ML estimates for possibly hypothetical materials (not first-principles results):

an ML model of the study of a defect (r²SCAN, against HSE06's band edges) gives a H<sub>i</sub> center in aluminium orthophosphate (AlPO<sub>4</sub>) (P2/c) (remark: further charges may be stable) a defect's formation energy in mid-gap, under the growth that favours it of 1.9 eV.

ML-r²SCAN+rVV10 and PBEsol+U gives CrPSe<sub>4</sub> (C2/m) an electronic permittivity of 11.

ML-r²SCAN+rVV10 predicts that P-6m2 MoP(10-10) on P63/mmc WSe2(0001) (remark: this method failed a lab check) has a work of separation of 0.4 J/m².

ML-DFT (r2SCAN) predicts that the potassium scandium selenide KSc<sub>2</sub>Se<sub>3</sub> (Cmmm) has a phonon-limited resistivity at 300 K of 50 μΩ cm.

an ML model of a dielectric-dependent hybrid with spin–orbit coupling gives the β-Al<sub>1.25</sub>In<sub>0.25</sub>Ga<sub>0.5</sub>O<sub>3</sub>/β-Al<sub>1.25</sub>In<sub>0.5</sub>Ga<sub>0.25</sub>O<sub>3</sub> interface, pseudomorphic on β-Al<sub>1.25</sub>Ga<sub>0.75</sub>O<sub>3</sub>(−201) (remark: this method failed a lab check) a hole barrier from the first layer into the second of -0.3 eV.

ML-hybrid DFT (HSE06) predicts that GdTa<sub>3</sub>SBr<sub>8</sub>Cl (P6<sub>3</sub>/mmc) has an electronic permittivity of 5.6.

ML-HSE06 with spin–orbit coupling gives In0.6875Al0.3125As0.5P0.5/In0.5Al0.25Ga0.25As on GaSb(001) (remark: this method failed a lab check) an electron barrier from the first layer into the second of -0.3 eV.

ML-DFT (r2SCAN) predicts that the titanium rhodium boride Ti<sub>2</sub>RhB<sub>2</sub> (P4/mbm) has a phonon-limited resistivity at 300 K of 30 μΩ cm.